Surrogate-model predictions

{"formula": "hexagonal boron nitride", "case": "defect pair of a Sn substitutional on B and an Y substitutional on B", "xc": "estimated HSE06", "remark": "shallow levels aren't counted", "ε(+/-) − Ev [eV]": 3.41}
{"formula": "monoclinic gallium oxide", "case": "defect pair of a S substitutional on O and a Sb substitutional on Ga", "xc": "ML-HSE06", "remark": "shallow levels aren't counted", "ε(2+/0) − Ev [eV]": 3.28}
{"formula": "wurtzite AlN", "sg": "P63mc", "case": "I on N's site next to Mg on Al's site", "xc": "ML-HSE06", "remark": "shallow levels aren't counted", "ε(+/-) − Ev [eV]": 4.92}
{"formula": "cubic diamond (carbon)", "case": "defect pair of substitutional Cl and substitutional O", "xc": "estimated HSE06", "remark": "shallow levels aren't counted", "ε(2+/+) − Ev [eV]": 0.96}
{"formula": "zinc-blende ZnS", "case": "defect pair of a Ga substitutional on Zn and a Hf substitutional on Zn", "xc": "ML-HSE06", "remark": "shallow levels aren't counted", "ε(3+/+) − Ev [eV]": 2.05}
{"formula": "diamond cubic Si", "sg": "Fd-3m", "case": "Sn on Si's site next to interstitial Mn", "xc": "ML-HSE06", "remark": "shallow levels aren't counted", "ε(2+/+) − Ev [eV]": 0.34}
{"formula": "wurtzite gallium nitride", "sg": "P63mc", "case": "defect pair of a Si substitutional on Ga and a vacancy on the N sublattice", "xc": "ML-estimated HSE06", "remark": "shallow levels aren't counted", "ε(+/0) − Ev [eV]": 2.63}
{"formula": "monoclinic zirconia", "sg": "P21/c", "case": "defect pair of a Si substitutional on Zr and Cl at an interstitial site", "xc": "surrogate HSE06", "remark": "shallow levels aren't counted", "ε(3+/2+) − Ev [eV]": 0.42}
{"formula": "Cu2O", "sg": "Pn-3m", "case": "B on Cu's site next to a vacancy of O", "xc": "ML-estimated HSE06", "remark": "shallow levels aren't counted", "ε(+/0) − Ev [eV]": 1.28}
{"formula": "ZB indium phosphide", "case": "defect pair of a Ga substitutional on In and Mn at an interstitial site", "xc": "ML-predicted HSE06", "remark": "shallow levels aren't counted", "ε(+/0) − Ev [eV]": 1.04}
{"formula": "A-type lanthanum oxide", "case": "defect pair of a Be substitutional on La and a Be substitutional on La", "xc": "estimated HSE06", "remark": "shallow levels aren't counted", "ε(2-/4-) − Ev [eV]": 5.01}
{"formula": "2H-molybdenum disulfide", "case": "defect pair of a Fe substitutional on Mo and C at an interstitial site", "xc": "estimated HSE06", "remark": "shallow levels aren't counted", "ε(+/0) − Ev [eV]": 0.75}